* BaRuSi [P4/nmm], (001) surface: ML-r2SCAN meta-GGA adsorption energy E_ads of S at the r2SCAN level -2.5 eV
* CaGaF5·2H2O [Imma]: ML-r²SCAN+U shear modulus 31 GPa
* GaIn7P8 [P3m1, trigonal]: ML-HSE06 hybrid DFT predicted VBM–CBM gap 1.5 eV
* amorphous In74Zn22Sn4 oxide: ML-r2SCAN meta-GGA (remark: a learned potential made the glass) DC dielectric constant 16
* Sc4InB2Bi [P-6m2]: ML-r2SCAN meta-GGA ωp 4.2 eV
* Pb(111) on LiNbO3(11−20) (lithium niobate structure): ML-r²SCAN+rVV10 with HSE06 band edges n-type Schottky barrier 0.6 eV
* GeRh2(0 0 1) slab [I4/mmm, tetragonal]: ML-RPBE adsorption energy of atomic carbon at the GGA-RPBE level 1.9 eV
* ZrOs2 on O-terminated diamond(001): ML-r2SCAN meta-GGA specific interface energy γi -3.4 J/m^2
* Bi2KO12RuY2 [C2/c, monoclinic]: ML-r²SCAN+rVV10 predicted VBM–CBM gap 0.9 eV
* YZn12 on CdSe(0001): ML-r2SCAN meta-GGA specific interface energy γi 0.1 J/m^2
* cubic antiperovskite Ca3OSi, vacancy on the Si sublattice (V_Si): ML-DD-RSH-CAM (remark: further charges may be stable) (+/0) defect level above the top of the valence band 0.4 eV
* orthorhombic Co2Si(100) on a hexagonal AlN(10-10) substrate: ML-r²SCAN+rVV10 with HSE06 band edges (remark: this method failed a lab check) n-type Schottky barrier 3.0 eV